Machine-learning estimates, not calculations

compound, case, functional, binding energy of the complex formed via Fe_Al(-1) + Fe_i(+1) → Fe_Al–Fe_i(0) [eV]
α-Al2O3, nearest-neighbour configuration of Fe substituting for Al and a single Fe interstitial, estimated HSE06, 1.33